Machine-learning estimates, not calculations

At the surrogate HSE06 level, the Sn_Hf-W_Hf complex in ferroelectric orthorhombic HfO2 (remark: shallow levels aren't counted) shows an energy of the 0/-2 transition above the valence band top of 4.64 eV.